Rough figures, taken from calculations and perturbed at random.

Approximate hybrid DFT (HSE06) puts the binding energy E$_{b}$ for (Ta$_{\mathrm{Hf}}$-N$_{\mathrm{i}}$)$^{×}$ formed from Ta$_{\mathrm{Hf}}^{•}$ + N$_{\mathrm{i}}$′ (> 0 is attractive) for a Ta$_{\mathrm{Hf}}$-N$_{\mathrm{i}}$ pair in monoclinic hafnium oxide (P2$_{1}$/c) (remark: Ta_Hf–N_i can rearrange into a lower defect; N_i can rearrange into a lower defect) at 0.58 eV.
Here the most negative segregation energy for manganese in aluminum at 900 K is given by approximate DFT (r2SCAN) as about -0.1 eV.
In this work, the E$_{F}$ − E$_{v}$ at the interface for the La/c-BN(001) interface (remark: this method failed its lab check) at the approximate r²SCAN with HSE06 band edges level is about 1.4 eV.
This section concerns the Ga impurity occupying Si site 3 in layer 2 of an amorphous Ti$_{0.50}$(Si,Ge)0.50 contact to Si$_{0.5}$Ge$_{0.5}$ (2 Ge and 2 Si neighbors, wide sample 6), whose segregation energy relative to the bulk in approximate r²SCAN (VASP, relaxed, k points: 3) is about -0.40 eV.
For reference, the approximate DFT (r2SCAN) energy of an interstitial in bulk Ge relative to the main interface site for Cu_i at the Ge/Si(110) heterointerface (1.59×10¹⁴ atoms/cm²) (remark: another sort of site lies lower) is 0.45 eV.
For reference, the approximate hybrid DFT (HSE06) binding energy E$_{b}$ for neutral pair from neutral constituents (> 0 is attractive) for a Cl$_{\mathrm{S}}$-V$_{\mathrm{S}}$ pair in 2H-tungsten disulfide is 0.85 eV.
The electron barrier height shift obtained with approximate r²SCAN (VASP, unrelaxed, k points: 2) for As for Ge in plane 3 (site 1, with 4 Ge as neighbours) at a contact of amorphous Ti0.50Ge0.50 on Ge, sample 2 is -0.43 eV.
Within the approximate DFT (r2SCAN) approximation, the highest saddle-point energy for solute jumps for vacancy-mediated P diffusion on the Si sublattice in silicon carbide (F$\bar{4}$3m, 3C, charge state 0, unpaired electrons: 1) takes the value about 4.4 eV.
